Estimated by a model fitted to DFT

Formula	Method	Remark	Result
Pnma CaSnO3(001) on Fddd BaAu2P4(001)	ML-estimated r2SCAN+rVV10	-	interface separation energy 1.09 J m-2
FeAs2(101) grown on Pb2ZrTiO6(110) [perovskite (100)]	ML-estimated r2SCAN+rVV10	-	interface separation energy 1.15 J m-2
P4/mmm Ba2Nb5O9(001) on I-42d CdSnP2(100)	ML-estimated r2SCAN+rVV10	this method failed a lab check: work of separation	interface separation energy 0.87 J m-2
Cmcm CrB(010) on Fd-3m YIr2(110)	ML-estimated r2SCAN+rVV10	-	interface separation energy 4.45 J m-2
HoHg(110) grown on La2O2Te(103)	ML-estimated r2SCAN+rVV10	this method failed a lab check: work of separation	interface separation energy 1.3 J m-2
Pnma Ni2Ge(100) on Pm-3m ErMg(110)	ML-estimated r2SCAN+rVV10	-	interface separation energy 3.17 J m-2
Fm-3m CoSi2(110) on Pm-3m PrMg(100)	ML-estimated r2SCAN+rVV10	-	interface separation energy 3.11 J m-2
MgO(100) grown on tetragonal GeO2(100)	ML-estimated r2SCAN+rVV10	-	interface separation energy 0.84 J m-2
hexagonal NbN(10-10) grown on Sr3V2O8(0001)	ML-estimated r2SCAN+rVV10	this method failed a lab check: work of separation	interface separation energy 0.55 J m-2
Im-3m Li(110) on Pm-3m BaMoO3(111)	ML-estimated r2SCAN+rVV10	-	interface separation energy 1.54 J m-2
NbGe2(10-11) grown on Sb2Te(0001)	ML-estimated r2SCAN+rVV10	-	interface separation energy 1.13 J m-2
NiAl(110) in contact with TiSi(110)	ML-estimated r2SCAN+rVV10	this method has passed no lab check, and failed one on pairs that react	work of interfacial separation per unit area 2.71 J m-2
Fd-3m ZrMo2(110) on Pnma LaFeO3(100)	ML-estimated r2SCAN+rVV10	this method failed a lab check: work of separation	interface separation energy 2.79 J m-2
Ir2P(111) grown on BaPd(010)	ML-estimated r2SCAN+rVV10	-	interface separation energy 1.79 J m-2
Pm-3m NbRh3(111) on Im-3m Nb(110)	ML-estimated r2SCAN+rVV10	-	interface separation energy 4.96 J m-2
IrO2(101) grown on Ru(10-10)	ML-estimated r2SCAN+rVV10	-	interface separation energy 4.21 J m-2
Ta(110) grown on TiB(001)	ML-estimated r2SCAN+rVV10	-	interface separation energy 4.9 J m-2
TiRu(110) grown on AgGaS2(101)	ML-estimated r2SCAN+rVV10	this method failed a lab check: work of separation	interface separation energy 2.51 J m-2
Pd2Si(10-10) grown on CsS(011)	ML-estimated r2SCAN+rVV10	this method failed a lab check: work of separation	interface separation energy 0.57 J m-2
P63/mmc La(0001) on Fm-3m Co(110)	ML-estimated r2SCAN+rVV10	-	interface separation energy 3.68 J m-2
cubic SrZrO3(100) grown on MgGeP2(001)	ML-estimated r2SCAN+rVV10	-	interface separation energy 1.48 J m-2
P4/mmm FeNi(100) on Cmcm CaTi2O4(021)	ML-estimated r2SCAN+rVV10	-	interface separation energy 3.22 J m-2
Mg(0001) grown on In(001)	ML-estimated r2SCAN+rVV10	-	interface separation energy 1.13 J m-2
Fe(110) in contact with Mo2N(100)	ML-estimated r2SCAN+rVV10	this method has passed no lab check, and failed one on pairs that react	work of interfacial separation per unit area 4.05 J m-2
AlGaAs2(001) [zincblende (100)] grown on PrOBr(001)	ML-estimated r2SCAN+rVV10	-	interface separation energy 0.39 J m-2
bcc W(110) grown on BaTe3(100)	ML-estimated r2SCAN+rVV10	this method failed a lab check: work of separation	interface separation energy 2.69 J m-2
Fd-3m LiGa(111) on P21/c BaO2H2(001)	ML-estimated r2SCAN+rVV10	this method failed a lab check: work of separation	interface separation energy 0.94 J m-2
BaZrO3(110) grown on MnF2(100)	ML-estimated r2SCAN+rVV10	-	interface separation energy 1.45 J m-2
Ag2F(10-10) grown on SrO(100)	ML-estimated r2SCAN+rVV10	this method failed a lab check: work of separation	interface separation energy 1.11 J m-2
P63/mmc Zr3Al3C5(0001) on R-3m Bi2GeTe4(0001)	ML-estimated r2SCAN+rVV10	this method failed a lab check: work of separation	interface separation energy 1.33 J m-2
fcc Co(110) grown on MgI2(0001)	ML-estimated r2SCAN+rVV10	this method failed a lab check: work of separation	interface separation energy 0.52 J m-2
Bi2O2S(110) grown on BP(111)A	ML-estimated r2SCAN+rVV10	-	interface separation energy 0.8 J m-2